{"compound": "junction between InₓGa₁₋ₓSb (x = 0.1875) and In₀.₂₅Ga₀.₇₅As₀.₇₅Sb₀.₂₅ grown on InP(001)", "method": "ML-HSE06 + spin-orbit coupling", "remark": "this method failed a lab check", "band offset CBM(In₀.₂₅Ga₀.₇₅As₀.₇₅Sb₀.₂₅) − CBM(In₀.₁₈₇₅Ga₀.₈₁₂₅Sb) [eV]": -0.57}
{"compound": "Cr(100) (Im-3m) contact to RbI(100) (Fm-3m)", "method": "ML-r2SCAN+rVV10 with HSE06 band edges", "remark": "this method failed a lab check", "n-type Schottky barrier height [eV]": 0.83}
{"compound": "tetragonal Nb₄NiBi₂", "space_group": "I4/mcm", "method": "ML-DFT (r2SCAN)", "elastic shear modulus [GPa]": 59}
{"compound": "rhombohedral Bi", "space_group": "R-3m", "system": "sulfur dissolved at low concentration", "method": "ML-r2SCAN+rVV10", "impurity solution energy relative to its pure element [eV]": 0.30}
{"compound": "orthorhombic Rb₂Pd₃O₄", "space_group": "Fddd", "system": "Ba_Rb defect, in the growth that favours it most", "method": "ML-r2SCAN+rVV10 with HSE06 band edges", "remark": "further charges may be stable", "ΔHf (EF = E_VBM + Eg/2) [eV]": 0.95}
{"compound": "junction between AgSbO₃ and LaGaO₃ grown on SrTiO₃(001)", "method": "an ML model of a dielectric-dependent hybrid + spin-orbit coupling", "remark": "this method failed a lab check", "band offset VBM(AgSbO₃) − VBM(LaGaO₃) [eV]": 0.74}
{"compound": "junction between Si₁₋ₓGeₓ (x = 0.90625) and InAs grown on AlAs(001)", "method": "ML-HSE06 + spin-orbit coupling", "remark": "this method failed a lab check", "band offset VBM(Si₀.₀₉₃₇₅Ge₀.₉₀₆₂₅) − VBM(InAs) [eV]": 0.18}
{"compound": "Ni5Ti6", "space_group": "R-3m", "system": "(01-18) surface", "method": "ML-DFT (r2SCAN)", "workfunction [eV]": 3.93}
{"compound": "(0 0 1) tetragonal Mg₆AgGa surface", "space_group": "I4/mmm", "method": "ML-RPBE", "energy of oxygen adsorption with the revised Perdew–Burke–Ernzerhof (RPBE) functional [eV]": -1.58}
{"compound": "amorphous B60Al27Si13 oxide", "method": "ML-r2SCAN with HSE06's shift", "remark": "a learned potential made the glass; this method failed a lab check", "predicted optical band gap (Tauc) [eV]": 7.25}
{"compound": "orthorhombic CsGaOF₂", "space_group": "Pbcm", "method": "ML-DFT (r2SCAN)", "elastic shear modulus [GPa]": 12.5}
{"compound": "monoclinic Mg₂Zn₂As₃", "space_group": "C2/m", "system": "Fᵢ defect, in the growth that favours it most", "method": "ML-r2SCAN+rVV10 with HSE06 band edges", "remark": "further charges may be stable", "ΔHf (EF = E_VBM + Eg/2) [eV]": 1.30}